Within ML-hybrid DFT (HSE06), the F<sub>O</sub> defect in orthorhombic dirhodium trioxide [Fdd2, no. 43] (remark: further charges may be stable) is found to have a transition level above valence band (0/-1) of 1.84 eV. Fm-3m ZrC(100) on P42/mnm MoO2(001), fit 4 was studied in ML-r2SCAN+rVV10 (remark: this method failed a lab check), where its work of separation equals 1.97 J/m².